Machine-learning estimates, not calculations

β-Mn-type Mo₃Al₂C(100) covered by NiAs-type RhTe(101̄0)
functional: ML-estimated r²SCAN+rVV10
work of separation: 2.18 J/m²

tetragonal LaOF(101) covered by orthorhombic CaAg(010)
functional: ML-estimated r²SCAN+rVV10
remark: this method failed a lab check: work of separation
work of separation: 0.73 J/m²

cubic PdCu₃(111) covered by hexagonal Ti₂GaC(0001)
functional: ML-estimated r²SCAN+rVV10
work of separation: 4.46 J/m²

fcc Cu(111) covered by cubic Mo₃Ge(100)
functional: ML-estimated r²SCAN+rVV10
work of separation: 3.26 J/m²

Fm-3m PtIn2(111) on Fd-3m PrPt2(100)
functional: ML-estimated r²SCAN+rVV10
work of separation: 2.39 J/m²

body-centered cubic W(111) covered by hexagonal NiSb(0001)
functional: ML-estimated r²SCAN+rVV10
work of separation: 4.26 J/m²

Pm-3n V3Si(110) on Pm-3m NdHg(111)
functional: ML-estimated r²SCAN+rVV10
work of separation: 3.17 J/m²

I4/mmm SrGa4(112) on P4/nmm LaSF(001)
functional: ML-estimated r²SCAN+rVV10
remark: this method failed a lab check: work of separation
work of separation: 0.69 J/m²

cubic MgS(100) covered by cubic Ge(100)
functional: ML-estimated r²SCAN+rVV10
work of separation: 0.51 J/m²

C49 ZrSi₂(001) covered by hexagonal NbN(101̄1)
functional: ML-estimated r²SCAN+rVV10
work of separation: 3 J/m²

trigonal GaPO₄(101̄2) covered by face-centered cubic Pt(110)
functional: ML-estimated r²SCAN+rVV10
remark: this method failed a lab check: work of separation
work of separation: 1.47 J/m²

Pnma Nb2C(100) on F-43m CuI(100)
functional: ML-estimated r²SCAN+rVV10
remark: this method failed a lab check: work of separation
work of separation: 1.95 J/m²

zircon-type YPO₄(100) covered by Cu(001)
functional: ML-estimated r²SCAN+rVV10
remark: this method failed a lab check: a work of adhesion's change between two substrates
work of separation: 0.83 J/m²

L12-ordered CuAu₃(100) covered by fcc Cu(110)
functional: ML-estimated r²SCAN+rVV10
work of separation: 3.19 J/m²

anti-K2NiF4-type Ca₄Bi₂O(001) covered by WC-type ZrTe(112̄0)
functional: ML-estimated r²SCAN+rVV10
remark: this method failed a lab check: work of separation
work of separation: 0.57 J/m²

cubic LaPt₂(111) covered by cubic ScPt₃(100)
functional: ML-estimated r²SCAN+rVV10
work of separation: 3.77 J/m²